A fitted model's guesses

ML-r2SCAN run on Fe2Al2Ir (I4/mmm) finished: real dielectric function ε1(633 nm) = 2.3
ML-r2SCAN run on MnRh4Al3 (I4/mmm) finished: real dielectric function ε1(633 nm) = 1.3
ML-r²SCAN+rVV10 run on ZnCoCaP (P4/nmm) finished: real dielectric function ε1(633 nm) = -7.3
ML-r2SCAN run on Rh9La2Sr (R-3m) finished: real dielectric function ε1(633 nm) = -9.7
ML-r2SCAN run on Rh21Pt16Co3Al32 (C2/m) finished: real dielectric function ε1(633 nm) = -1.0
ML-r²SCAN+rVV10 run on BaCu3Te3 (P63/m) finished: real dielectric function ε1(633 nm) = 5.9
ML-r2SCAN run on Zn4Ag3Rh2 (P-3m1) finished: real dielectric function ε1(633 nm) = -7.7
ML-r²SCAN+rVV10 run on SnInS2 (R-3m) finished: real dielectric function ε1(633 nm) = 7.3